Calculated results with some random noise added

Formula  Symmetry  Case  Functional  Remark  Result
InGaZnO4  P2/m  Hf on In's site next to a vacancy of Ga, an ordered alloy  approximate HSE06  Hf_In–v_Ga(+3) can rearrange into a lower defect; the host may rearrange around Hf_In–v_Ga(+3); Hf_In–v_Ga(+2) can rearrange into a lower defect; the host may rearrange around Hf_In–v_Ga(+2); Hf_In–v_Ga can rearrange into a lower defect  transition level above valence band (+3/+2) 0.96 eV
HfZrO4  Pc  Al_Zr-Sc_Hf pair, an ordered alloy  approximate HSE06  the host may rearrange around Al_Zr–Sc_Hf(0); Al_Zr–Sc_Hf can rearrange into a lower defect  position of the 0/-2 level above the VBM 1.65 eV
alpha-quartz SiO2  P3221  P on Si's site next to interstitial F  approximate HSE06  P_Si–F_i(0) is lower with its parts further apart  ε(+1/0) referenced to the valence band edge 1.27 eV
wurtzite ZnO  -  Si substituting for Zn and an extra H atom between lattice sites on neighbouring sites  approximate HSE06  -  ε(+3/+1) referenced to the valence band edge 2.2 eV
monoclinic HfO2  -  one La atom in place of a host Hf atom directly beside Ba at a site normally held by Hf  approximate HSE06  the host may rearrange around Ba_Hf–La_Hf(-1)  -1/-3 level, VBM-referenced 2.11 eV
β-SiC  -  Al on Si's site next to B on C's site  approximate HSE06  -  transition level above valence band (-1/-2) 2.12 eV
diamond (C)  -  nearest-neighbor pair of a H_i interstitial and substitutional Sn on the C sublattice  approximate HSE06  -  0/-1 level, VBM-referenced 4.25 eV
monoclinic ZrO2  P21/c  Si on Zr's site next to interstitial F  approximate HSE06  Si_Zr–F_i(+1) can rearrange into a lower defect; Si_Zr–F_i can rearrange into a lower defect; the host may rearrange around Si_Zr–F_i(+1); the host may rearrange around Si_Zr–F_i(+2)  E(+2/+1) − E_VBM 0.09 eV